# A fitted model's guesses for known or invented materials

| Compound | Space group | Case | Method | Remark | Result |
|---|---|---|---|---|---|
| K1 O4 S4 Sc2 | P2_1/c | neutral S vacancy (VS), S-rich | ML-r2SCAN | - | formation energy before relaxation 1.35 eV |
| Ti2Co2Cu2GaAl | P-4m2 | - | ML-r2SCAN | - | total DOS at the Fermi energy 0.414 per eV per atom |
| Ag3 Na2 P2 Rb1 | P2_1 | - | ML-r2SCAN shifted to the HSE06 gap | - | index of refraction along c at a wavelength of 589 nm 3.55 |
| Cs1 Ge1 I4 Rb1 | I4mm | - | ML-r2SCAN shifted to the HSE06 gap with spin–orbit coupling | - | direct absorption edge (α = 1 μm⁻¹) 1.00 eV |
| LaPtRhGaSb | P4/nmm | - | ML-r2SCAN | - | imaginary part of the dielectric function at 633 nm 14.2 |
| GaBS3 | Pna21 | - | ML-r2SCAN | - | θD (from mean phonon frequency) 626 K |
| amorphous Al21.6Zr19.2O36.1N23.1 | - | - | ML-r2SCAN+rVV10 | a learned potential made the glass | avg. bond length 2.015 Å |
| Ca3 Cu3 In1 La2 Y9 | Cm | - | ML-r2SCAN | - | atomization energy per atom with SOC 3.71 eV per atom |